Neither calculated nor measured, every value below is a machine-learned model's estimate of what the named method would find. Some random noise has been added.

The predicted relaxed interfacial work of separation for Ru(0001)/YF3(001) (β-YF3 structure) with 8.0 Mn atoms per square nanometre between film and substrate (remark: not checked against measurements), using ML-r2SCAN, is 0.8 J/m².
When the Ba(110)/B-ended aluminium diboride-type VB2(0001) interface after the addition of 6.0e14 N atoms per square centimetre (remark: not checked against measurements) is treated with ML-r2SCAN, the relaxed separation work is 1.6 J/m2.
If you need the work of separation for the interface between Sn(100) and δ-MoN-type MoN(0001) containing 9.7 atoms/nm² of Ti (remark: not checked against measurements), ML-r2SCAN gives 2.6 J/m2.
Turning to Ru(0001) deposited over 6.9e14 atoms/cm² of Si on rock salt-type LiF(001) (remark: this method failed a lab check: a work of adhesion's change between two substrates), the ML-r2SCAN+rVV10 relaxed work of adhesion amounts to about 0.3 J/m².
In the case of Pt(001)/PtCoO2(11-20) (delafossite structure) with 1.2e15 atoms/cm² of Si between film and substrate (remark: this method has passed no lab check, and failed one on pairs that react), the work of adhesion (energy per area to part the interface into relaxed surfaces, leaving the impurity where the energy is lower) from ML-r2SCAN+rVV10 is 3.0 J/m².
For the relaxed separation work (lower of the values for leaving the impurity on the film or on the substrate) for an overlayer of Ca(111) on B-ended W2B(001) (CuAl2 structure) with a sheet density of 3.2e14 O atoms per cm² at the buried interface (remark: not checked against measurements), the ML-r2SCAN value is 1.41 J/m2.
Method: ML-r2SCAN; property: work of separation (relaxed, with the impurity staying on whichever surface gives the lower energy); structure: Sc(0001) bonded to TaN-ended ε-Fe2N-type Ta2N(11-21) with F at a coverage of 0.45 ML in between (remark: not checked against measurements); value: 2.5 J/m².
For reference, the ML-r2SCAN relaxed work of separation (impurity left on the energetically preferred surface) for Pd(111)/HfO2(210) (polar orthorhombic hafnia structure) with 13.1 atoms of Mg per square nanometre between film and substrate (remark: not checked against measurements) is about 1.3 J/m².
Estimated work of separation (relaxed, with the impurity staying on whichever surface gives the lower energy) for the Ir(001)/ruthenium diboride-type RuB2(110) stack with O at 9.1 atoms per nm² between the layers (remark: not checked against measurements) (ML-r2SCAN): about 0.85 J/m².
Applied to Sb(0001) on Co2Si-type Ni2Si(100) with 1.75 ML of H where the two meet (remark: this method has passed no lab check, and failed one on pairs that react), ML-r2SCAN+rVV10 gives the impurity-modified work of separation as about 0.7 J/m².
Density functional theory with ML-r2SCAN puts the relaxed separation work (lower of the values for leaving the impurity on the film or on the substrate) for Mg(0001) on B-ended MgB2(0001) (aluminium diboride structure) with Ti at an areal density of 10.5 nm^-2 trapped beneath the film (remark: not checked against measurements) at about 2.7 J/m2.
ML-r2SCAN puts the relaxed separation work for the Pd(001)/C-ended tungsten carbide-type WC(0001) stack with F at a dose of 6.8e14 cm^-2 between the layers (remark: not checked against measurements) at about 1.4 J/m².
Turning to Ru(0001) in contact with HfO2(001) (tetragonal zirconia structure) across an interface containing C at a dose of 9.2e14 cm^-2 (remark: not checked against measurements), the ML-r2SCAN relaxed interfacial work of separation amounts to about 0.59 J/m2.
